rhombohedral AgSb3Se6 (space group R-3) by ML-r2SCAN meta-GGA -> hydrostatic bulk modulus 33 GPa
tetragonal AlGa2V5Zr4 (space group I-4m2) by ML-r2SCAN meta-GGA -> stiffness coefficient c66 67.0 GPa
monoclinic As2Au2Cs3K (space group Pm) by ML-r²SCAN+rVV10 -> energy separation between the two highest valence bands 0.716 eV
trigonal CsF6KTh (space group P-3) by ML-r2SCAN meta-GGA -> dimensionless Fröhlich hole–phonon coupling constant 21.5